Estimated by a model fitted to DFT

Crystal	Symmetry	System	Theory	Remark	Result
rutile TiO2	P42/mnm	Cu atom at an interstitial site beside substitutional Nb on the Ti sublattice	ML-estimated HSE06	shallow levels aren't counted	ε(+3/+2) measured down from the conduction band edge 1.77 eV
hexagonal La2O3	P-3m1	F on O's site next to interstitial K	surrogate HSE06	shallow levels aren't counted	ε(+2/0) measured down from the conduction band edge 0.55 eV
4H-SiC	P63mc	nearest-neighbor pair of substitutional chlorine on the silicon sublattice and beryllium on the carbon site	ML-predicted HSE06	shallow levels aren't counted	+2/+1 level below the conduction band minimum 2.98 eV
zircon, ZrSiO4	-	Ti on Zr's site next to interstitial Cu	ML-estimated HSE06	shallow levels aren't counted	ε(+2/+1) measured down from the conduction band edge 4.28 eV
alpha-Al2O3	R-3c	complex of the Ni_Al substitutional defect and Ba at a site normally held by Al at nearest-neighbour separation	surrogate HSE06	shallow levels aren't counted	transition level below conduction band (+1/0) 6.9 eV
zinc-blende InP	-	nearest-neighbour configuration of one O atom in place of a host P atom and As at a site normally held by In	surrogate HSE06	shallow levels aren't counted	0/-1 transition level relative to the CBM (downward) 0.04 eV
diamond cubic Si	-	one Na atom in an interstitial position with the Na interstitial as its nearest neighbour	ML-HSE06	shallow levels aren't counted	+2/0 transition level relative to the CBM (downward) 0.16 eV
bixbyite Y2O3	-	complex of germanium in place of one yttrium atom and sodium substituting for yttrium	surrogate HSE06	shallow levels aren't counted	CBM-referenced depth of ε(+1/0) 4.67 eV
monoclinic HfO2	-	W_Hf substitution beside selenium at an oxygen site	ML-HSE06	shallow levels aren't counted	transition level below conduction band (-3/-4) 0.05 eV
zinc-blende GaAs	-	complex of Hf substituting for Ga and Cl at an interstitial site at nearest-neighbour separation	estimated HSE06	shallow levels aren't counted	+2/0 thermodynamic level below the CBM 0.95 eV
monoclinic Ga2O3	-	nearest-neighbor pair of a Ga vacancy and substitutional Nb on the Ga sublattice	ML-HSE06	shallow levels aren't counted	depth of the +2/+1 level below the CBM 3.49 eV
wurtzite GaN	P63mc	C on Ga's site next to interstitial vanadium (V, which isn't a vacancy)	surrogate HSE06 hybrid DFT	shallow levels aren't counted	charge-state transition level (+/2+) under the CBM 0.73 eV
rhombohedral LaAlO3	R-3c	copper atom at an interstitial site beside sulfur at an oxygen site	surrogate HSE06	shallow levels aren't counted	transition level below conduction band (+6/+4) 4.68 eV
cubic BN	-	B_N-Mn_i pair	estimated HSE06	shallow levels aren't counted	E_C − ε(0/-1) 1.76 eV
zinc-blende GaSb	-	Ga on Sb's site next to interstitial K	ML-estimated HSE06	shallow levels aren't counted	transition level below conduction band (0/-1) 0.73 eV
2H-WSe2	-	nearest-neighbour configuration of a single Se vacancy and Cu substituting for W	estimated HSE06	shallow levels aren't counted	-1/-2 transition level relative to the CBM (downward) 0.45 eV